## single-layer PdSe2 supported on Ag(111)
ML-r2SCAN+rVV10 results
work of adhesion W_adh for rigid separation: 0.99 J/m²